A fitted model's guesses for materials that may not exist (not simulated directly):

We ran ML-r2SCAN on CrCoOsSi in #121 and found that its elastic stiffness constant C12 is 205 GPa.
When Sr2GaInSe5 in #36 (temp. 300 K) is calculated with ML-r2SCAN+rVV10, the lattice thermal conductivity of a polycrystal with 100 nm grains is 0.85 W m-1 K-1.
When La4N2Te3 in Pnma is calculated with ML-r2SCAN and r2SCAN+rVV10, the highest polar longitudinal optical phonon frequency is 542 cm^-1.
We ran ML-r2SCAN+rVV10 on CaLaCu2 in R3m and found that its average sound velocity is 1.77 km/s.
When Hf4CoTcAs2 in #6 is calculated with ML-r2SCAN, the Poisson coefficient is 0.281.
We ran ML-r2SCAN+U on CuPdO3 in P-1 and found that its spontaneous magnetization is 0.003 T.
We ran ML-r2SCAN on Ag3Zn7 in #2 and found that its Im ε_inter at ħω = 2 eV is 22.3.
We ran ML-r2SCAN on CuGeNbSe in #160 and found that its energy of zero-point lattice vibrations is 31.6 meV per atom.
We ran ML-r2SCAN on Ac3Ni5Bi9 in R-3c and found that its atomization energy per atom with SOC is 3.36 eV atom⁻¹.
We ran ML-r2SCAN on MgIn3RuO8 in P3m1 and found that its ρ is 6.17 g cm⁻³.
We ran ML-r2SCAN+U+rVV10 on K2YPuV2O11 in R3m and found that its spontaneous magnetization is 0.042 T.
We ran ML-r2SCAN on ZrW4Mo3 in #47 and found that its CIE 1976 lightness is 80.6.